These calculated values have been blurred a little, so none is exact

A Be-vacancy complex (Be_{C}–V_{C}) in diamond (carbon) was studied in approximate DFT-HSE06, where its pair binding energy for neutral pair from neutral constituents (> 0 is attractive) equals 5.4 eV.
The Al-Cu pair (Al_{Hf}–Cu_{i}) in m-hafnium dioxide was studied in approximate DFT-HSE06, where its pair binding energy for Al_{Hf}′ + Cu_{i}′ → (Al_{Hf}–Cu_{i})′′ (> 0 is attractive) equals 0.42 eV.
Within approximate DFT-r2SCAN, interstitial Pd diffusion in monoclinic aluminium oxide [#12] (θ-phase, +2 charge state) is found to have an E_mig along [0 1 0] of 1.37 eV.
The O-vacancy pair (O_{N}–V_{Si}) in beta-silicon nitride was studied in approximate DFT-HSE06 (remark: the host may rearrange around O_N–v_Si(0); O_N–v_Si can rearrange into a lower defect; the host may rearrange around O_N(0); v_Si can rearrange into a lower defect), where its pair binding energy for neutral pair from neutral constituents (> 0 is attractive) equals 5.42 eV.